Estimated by a model fitted to DFT

baddeleyite (ZrO2), Te_O-W_Zr pair / ML-estimated HSE06 (remark: shallow levels aren't counted) / energy of the +2/+1 transition above the valence band top: 3 eV
monoclinic HfO2, Zr on Hf's site next to interstitial Mn / ML-predicted HSE06 (remark: shallow levels aren't counted) / +3/+2 charge-state transition energy above the VBM: 1.98 eV
silicon, nearest-neighbour pair of one Si atom in an interstitial position and a single Ni interstitial / ML-predicted HSE06 (remark: shallow levels aren't counted) / +2/0 ionization level above the VBM: 0.49 eV
α-Al2O3, P on O's site next to Sr on Al's site / ML-predicted HSE06 (remark: shallow levels aren't counted) / +4/+2 level relative to the VBM: 1.59 eV